ML-r²SCAN+rVV10 predicts that BaIrDy2 (space group Cmcm) has a wavelength of the reflectance dip of 468 nm.